{"compound": "YAl2C6", "space_group": "Pmma", "method": "ML-r²SCAN+rVV10", "shear modulus [GPa]": 89}
{"compound": "(001) double perovskite Sr2GdRuO6 surface", "method": "ML-r2SCAN meta-GGA", "ionization energy [eV]": 3.69}
{"compound": "(12-31) BaY2 surface", "space_group": "P-3m1", "method": "ML-vdW-DF3-opt2", "workfunction [eV]": 2.76}
{"compound": "(100) Mg4Pd3Zn surface", "space_group": "C2", "method": "ML-r2SCAN meta-GGA", "workfunction [eV]": 3.94}
{"compound": "Zr7TlBiAuO20", "space_group": "P2/m", "method": "ML-HSE06 with spin-orbit coupling where it matters", "average electron effective mass [m_e]": 3.0}
{"compound": "Ac2GaTe", "space_group": "Cmcm", "method": "ML-r2SCAN meta-GGA", "shear modulus [GPa]": 26.5}
{"compound": "Hg4TlAl5S12", "space_group": "P1", "method": "ML-HSE06 hybrid DFT", "formation energy per atom [eV per atom]": -0.82}
{"compound": "TaSe2/ML ZrNCl junction", "method": "ML-r²SCAN+rVV10", "rigid work of separation [J m-2]": 0.23}
{"compound": "interface of BaSnxGe1−xO3 (x = 0.5) with BaxPb1−xTiO3 (x = 0.5) grown on SrTiO3(001)", "method": "an ML model of a dielectric-dependent hybrid + spin-orbit coupling", "remark": "this method failed a lab check", "conduction band offset of Ba0.5Pb0.5TiO3 with respect to BaSn0.5Ge0.5O3 [eV]": 1.51}
{"compound": "Sc2VZrC2", "space_group": "P63/mmc", "method": "ML-r2SCAN meta-GGA", "bulk modulus B [GPa]": 115}
{"compound": "amorphous Ba35Al28Hf19Sc18 oxide", "method": "ML-r2SCAN meta-GGA", "remark": "a learned potential made the glass", "zero-frequency dielectric constant": 13.8}
{"compound": "LiNbO3(11-20) (R3c) on Ga2AsP(112) (P-4m2) [zincblende (110)]", "method": "ML-r²SCAN+rVV10", "remark": "this method failed a lab check", "interfacial work of separation [J m-2]": 0.95}
{"compound": "Si17C18", "space_group": "Cm", "method": "ML-r2SCAN meta-GGA", "estimated bandgap energy [eV]": 2.26}
{"compound": "YH12ClO3F8", "space_group": "R-3m", "method": "ML-r2SCAN meta-GGA", "electronic dielectric constant": 2.07}
{"compound": "TiC on Si(111)", "method": "ML-r2SCAN meta-GGA", "interfacial energy γ [J m-2]": 0.82}
{"compound": "InGaAs2(001)–HfW2 interface", "method": "ML-r²SCAN with HSE06 band edges", "remark": "this method failed a lab check", "n-type SBH [eV]": -0.12}
{"compound": "Ca0.5Pb0.5ZrO3/Ba0.5Pb0.5SnO3 on SrZr0.5Ti0.5O3(001)", "method": "an ML model of a dielectric-dependent hybrid + spin-orbit coupling", "remark": "this method failed a lab check", "conduction band offset of Ba0.5Pb0.5SnO3 with respect to Ca0.5Pb0.5ZrO3 [eV]": -2.25}
{"compound": "CoIn2RhO6", "space_group": "R3", "method": "ML-r²SCAN+U and HSE06", "electronic dielectric constant": 5.91}
{"compound": "Sr2LaAlS5", "space_group": "Cmc21", "method": "ML-r2SCAN meta-GGA", "static k value": 13.0}
{"compound": "melt-quenched amorphous Y0.46Si0.45Zr0.09O1.64N0.086", "method": "ML-r2SCAN meta-GGA", "remark": "a learned potential made the glass", "zero-frequency dielectric constant": 12.2}
{"compound": "Os(10-11) (P63/mmc) on Cu2ZnGeS4(001) (I-42m)", "method": "ML-r²SCAN+rVV10", "remark": "this method failed a lab check", "interfacial work of separation [J m-2]": 2.21}
{"compound": "AlInP2(112) (P-4m2) [zincblende (110)] covered by Gd2O3(110) (Ia-3)", "method": "ML-r²SCAN+rVV10 with HSE06 band edges", "remark": "4f levels left out", "valence band offset of Gd2O3 with respect to AlInP2 [eV]": -2.30}
{"compound": "LiZn6AlO8", "space_group": "Pmn21", "system": "neutral Zn vacancy (V_{Zn}), Zn-rich chemical potentials", "method": "ML-r2SCAN meta-GGA", "energy of formation [eV]": 6.27}
{"compound": "BaSr(TiN2)Br2", "space_group": "Cm", "method": "ML-r2SCAN meta-GGA", "average electron effective mass [m_e]": 0.88}